Estimated by a model fitted to DFT

Task: estimate the estimated r2SCAN+rVV10 result for lanthanum tristannide (100)/lutetium(10-11).
Answer: work of interfacial separation 2.68 J m⁻²

Q: What does estimated r2SCAN+rVV10 give for magnesium(0001) on top of lead fluoride (111) (fluorite structure) (remark: this method failed a lab check: a work of adhesion's change between two substrates)?
A: The work of separation (WoS) is 0.75 J m⁻².